## Nb26Ni69Zr5 glass
ML-r2SCAN results
remark: a learned potential made the glass
formation energy per atom: -0.14 eV per atom

## amorphous Si0.5Zr0.31B0.19O1.905
ML-r2SCAN+rVV10 results
remark: a learned potential made the glass
formation energy per atom: -3.07 eV per atom

## Ni14Ta86 glass
ML-r2SCAN results
remark: a learned potential made the glass
formation energy per atom: 0.10 eV per atom

## B20Fe71Nb9 glass
ML-r2SCAN results
remark: a learned potential made the glass
formation energy per atom: 0.03 eV per atom

## amorphous Ge0.65K0.28Zr0.04Te0.03O1.58
ML-r2SCAN+rVV10 results
remark: a learned potential made the glass
formation energy per atom: -1.93 eV per atom

## amorphous Ta49Al46Ti5 oxide
ML-r2SCAN+rVV10 results
remark: a learned potential made the glass
formation energy per atom: -3.11 eV per atom

## amorphous In0.82Nb0.1Si0.08O1.64
ML-r2SCAN+rVV10 results
remark: a learned potential made the glass
formation energy per atom: -2.03 eV per atom

## amorphous Mg0.73Te0.13Si0.08La0.06O1.24
ML-r2SCAN+rVV10 results
remark: a learned potential made the glass
formation energy per atom: -2.74 eV per atom

## amorphous Hf0.75Ba0.2La0.05O1.775
ML-r2SCAN+rVV10 results
remark: a learned potential made the glass
formation energy per atom: -3.68 eV per atom

## amorphous Si0.4Sr0.29Hf0.23Zr0.08O1.71
ML-r2SCAN+rVV10 results
remark: a learned potential made the glass
formation energy per atom: -3.35 eV per atom

## amorphous Ge0.83Y0.17OxNy (N/(N+O) = 0.43)
ML-r2SCAN+rVV10 results
remark: a learned potential made the glass
formation energy per atom: -1.39 eV per atom

## amorphous In0.61Bi0.22Si0.17O1.585
ML-r2SCAN+rVV10 results
remark: a learned potential made the glass
formation energy per atom: -1.97 eV per atom

## amorphous Al0.79Si0.21OxNy (N/(N+O) = 0.42)
ML-r2SCAN+rVV10 results
remark: a learned potential made the glass
formation energy per atom: -2.32 eV per atom

## B20Fe73P7 glass
ML-r2SCAN results
remark: a learned potential made the glass
formation energy per atom: -0.04 eV per atom

## amorphous Ba68Ni32 oxide
ML-r2SCAN+rVV10 results
remark: a learned potential made the glass
formation energy per atom: -2.40 eV per atom

## amorphous As13Ge7Te80
ML-r2SCAN+rVV10 results
remark: a learned potential made the glass
formation energy per atom: 0.12 eV per atom